Crystal, Method, Remark, Work of separation [J/m²]
2L-PbSeS, ML-r2SCAN+rVV10, this method failed a lab check, 0.335
2L-AgCrNb2Se6, ML-r2SCAN+rVV10, this method failed a lab check, 0.369
2L-MnCr2C2H10, ML-r2SCAN+rVV10, this method failed a lab check, 0.364
2L-MgAl2Se4, ML-r2SCAN+rVV10, this method failed a lab check, 0.234
2L-SrHI, ML-r2SCAN+rVV10, this method failed a lab check, 0.251
2L-Ta2Te, ML-r2SCAN+rVV10, this method failed a lab check, 0.524
2L-TaCoTe3, ML-r2SCAN+rVV10, this method failed a lab check, 0.339
2L-NaCrI4O12, ML-r2SCAN+rVV10, this method failed a lab check, 0.754
bilayer Nb3RhSe8, ML-r2SCAN+rVV10, this method failed a lab check, 0.356
2L-AlSiSe3, ML-r2SCAN+rVV10, this method failed a lab check, 0.246
2L-FeCoSe4, ML-r2SCAN+rVV10, this method failed a lab check, 0.567
bilayer Co2Si2O5(OH)4 (group 1), ML-r2SCAN+rVV10, this method failed a lab check, 0.477
2L-BaCl2O8, ML-r2SCAN+rVV10, this method failed a lab check, 0.241
2L-ScI3, ML-r2SCAN+rVV10, this method failed a lab check, 0.188
2L-CoPtTe4, ML-r2SCAN+rVV10, this method failed a lab check, 0.720